These calculated values have been blurred a little, so none is exact.

In this work, the segregation energy from bulk GaN for Sb in place of N at the interface of In0.25Ga0.75N on GaN(0001) (0.71×10¹⁴ per cm²) at the approximate r2SCAN meta-GGA level is about -0.8 eV.
Modelling the Al-Ge pair (AlGa–GeGa) in wurtzite GaN (P6$_3$mc, No. 186) with approximate HSE06 hybrid DFT, one finds that the pair binding energy (Al$_{\mathrm{Ga}}$ (q = 0) + Ge$_{\mathrm{Ga}}$ (q = +1) → (Al$_{\mathrm{Ga}}$-Ge$_{\mathrm{Ga}}$) (q = +1), positive = bound) is -0.2 eV.
The approximate r2SCAN meta-GGA result for the trap level E$_t$ − E$_v$ (4+/3+) of a vacancy of C next to a vacancy of C in 4H-SiC (P63mc) is about -0.35 eV.
Property: pair binding energy (Ge$_{\mathrm{Al}}$ (q = +1) + Mg$_{\mathrm{Al}}$ (q = 0) → (Ge$_{\mathrm{Al}}$-Mg$_{\mathrm{Al}}$) (q = +1), positive = bound); system: the Ge-Mg pair (GeAl–MgAl) in w-AlN; approximate r2SCAN meta-GGA value: about -0.54 eV.
Density functional theory with approximate HSE06 hybrid DFT puts the pair binding energy (neutral pair from neutral constituents, positive = bound) for Ca on Al's site next to Zn on Al's site in alpha-Al2O3 (R-3c) at about 1.16 eV.
Our approximate HSE06 hybrid DFT estimate of the trap level E$_t$ − E$_v$ (-/2-) for a Mo vacancy (VMo) in 2H-MoS$_2$ is 0.47 eV.
Our approximate HSE06 hybrid DFT estimate of the migration energy (E$_m$) parallel to [0 0 1] for Cu migration by the interstitial mechanism in GeO2 (P3121, α-quartz, charge +1) is about 0.1 eV.
Method: approximate r2SCAN meta-GGA; property: lowest calculated energy vs. the NN pair (charge +3, separation 4.8 Å); structure: the Si-vacancy pair (SiSc–VO) in cubic Sc$_2$O$_3$ (Ia$\bar{3}$, No. 206); value: 0.4 eV.
If approximate r2SCAN (Ansatz, unrelaxed, k points: 4) is used for a-Ni$_{0.50}$Si$_{0.50}$/Si (contact sample 3, dopant: P_Si, plane 2, site 1, NN: 4 Si), the resulting electron Schottky barrier shift Δφ$_{Bn}$ is about -0.62 eV.
With exchange and correlation described by approximate r2SCAN meta-GGA, the lowest calculated energy vs. the NN pair (charge +2, separation 3.68 Å) for the F-Si pair (FO–SiSc) in cubic Sc$_2$O$_3$ is 0.5 eV.
[approximate r2SCAN+rVV10 with HSE06 band edges] The E$_v$(WS$_2$) - E$_v$(WSSe) for a WSSe/WS$_2$ van der Waals heterostructure (remark: this method failed a lab check: barrier for holes) is about -0.46 eV.
Approximate r2SCAN+rVV10 | monolayer α-In2Se3 (tetrahedral In down) on Ta2Se | unrelaxed separation energy per unit area | about 0.4 J/m2
